Values estimated by a neural network for real and hypothetical materials (not first-principles results):

At the ML-r²SCAN level, Sc8C3N4 [C2/m] shows an elastic modulus c13 of 77 GPa.
At the ML-r²SCAN level, MgNb6VGePd4 [Pmmn] shows a solar absorptance of an opaque sample of 36 %.
At the ML-r2SCAN+rVV10 level, Li2MnSiTe4 [I-42m] shows an in-plane (ab) hole effective mass of 1.3 m_0.
At the ML-r²SCAN level, ordered Ta1.5Nb0.5N [Pnma] shows a mean imaginary part of the interband dielectric function from 800 to 2500 nm of 44.
At the ML-r2SCAN+rVV10 shifted to the HSE06 gap level, C14H10FeN6O4 [Cc] shows an absorption threshold for vertical transitions at α = 10 μm⁻¹ of 3.1 eV.
According to ML-r2SCAN+rVV10, La7BSe12 [I-4m2] has an estimated volume deformation potential of the band gap aV of 2.1 eV.
According to ML-r²SCAN, ScAl3Mn4Be4 [P-4m2] has a V/N of 13 A^3/atom.
At the ML-r2SCAN+rVV10 level, SnPd4Bi12 [Im-3] shows a spectral reflectance R(λ) at 633 nm of 68 %.